Machine-learning estimates, not calculations

[surrogate DFT-HSE06] monoclinic ZnGaInO4 (#10), P_Zn-Ca_In associate, compositionally ordered alloy: pairing energy ((Ca_In–P_Zn)^{×} from Ca_In′ + P_Zn^{•}, isolated defects minus complex) = 0.5 eV
[ML-DFT-HSE06] corundum (Al2O3), Li_Al-Li_Al associate: pairing energy ((Li_Al–Li_Al)^{×} from Li_Al^{×} + Li_Al^{×}, isolated defects minus complex) = 1.42 eV
[estimated DFT-HSE06] monoclinic HfO2 (P21/c), Br on O's site next to F on O's site: pairing energy ((Br_O–F_O)^{••} from Br_O^{•} + F_O^{•}, isolated defects minus complex) = 0.02 eV
[ML-predicted DFT-HSE06] α-quartz SiO2 (P3221), F on O's site next to interstitial Si: pairing energy ((F_O–Si_i)′′ from F_O′ + Si_i′, isolated defects minus complex) = 0.69 eV
[estimated DFT-HSE06] diamond cubic Si (#227), Pd_Si-B_Si associate: pairing energy ((B_Si–Pd_Si)′ from B_Si′ + Pd_Si^{×}, isolated defects minus complex) = 0.1 eV
[estimated DFT-HSE06] wurtzite AlN, O_i-Ag_Al associate: pairing energy ((Ag_Al–O_i)^{•} from Ag_Al^{×} + O_i^{•}, isolated defects minus complex) = 0.82 eV
[estimated DFT-HSE06] B4 ZnO, Te_O-C_Zn associate: pairing energy (Fermi energy at the valence band edge, isolated defects minus complex) = 0.56 eV
[ML-estimated DFT-HSE06] zinc-blende SiGe (F-43m), Sb on Si's site next to interstitial N, an ordered alloy: pairing energy ((Sb_Si–N_i)^{•} from Sb_Si^{•} + N_i^{×}, isolated defects minus complex) = 0.12 eV
[estimated DFT-HSE06] β-Ga2O3, Y_Ga-Mo_Ga associate: pairing energy ((Mo_Ga–Y_Ga)^{••} from Mo_Ga^{••} + Y_Ga^{×}, isolated defects minus complex) = 0.03 eV
[ML-DFT-HSE06] cubic In2O3, Y_In-Be_In associate: pairing energy (Fermi energy at mid-gap, isolated defects minus complex) = 0.19 eV
[ML-predicted DFT-HSE06] wurtzite GaN (P63mc), interstitial K next to interstitial N: pairing energy ((K_i–N_i)^{×} from K_i^{•} + N_i′, isolated defects minus complex) = 1.2 eV
[surrogate DFT-HSE06] 3C-SiC, Cu_Si-Bi_C associate: pairing energy (neutral defects, isolated defects minus complex) = 3.95 eV